Estimated by a model fitted to DFT

surrogate HSE06 run on sapphire (alumina), defect pair of a cadmium atom occupying an aluminum lattice site and a magnesium atom occupying an aluminum lattice site (Cd_{Al}–Mg_{Al}) (remark: shallow levels aren't counted) finished: (+/2+) charge transition level above the VBM = 0 eV